* InP (F-43m), neutral P vacancy, P-rich: ML-r2SCAN defect formation enthalpy ΔHf 3.08 eV
* Os₂Ru₂W₃S₁₄ (Cmc2₁), Sb replacing W: ML-r²SCAN with HSE06 band edges (remark: further charges may be stable) ε(+/0) − Ev 0.15 eV
* Mg₂GaPN₄ (Pmn2₁), H in an interstitial position, defect formation energy minimized over growth conditions: ML-r²SCAN with HSE06 band edges (remark: further charges may be stable) E_form (EF at midgap) 1.52 eV
* PdCd₃ (Pm-3m), (111)-oriented surface: ML-r2SCAN E_vac − EF 4.30 eV